Compound & Symmetry & Method & r2SCAN electronic dielectric constant \\
\hline
Zn4GaMo4As7Se8 & P1, #1 & ML-DFT-r2SCAN & 12.2 \\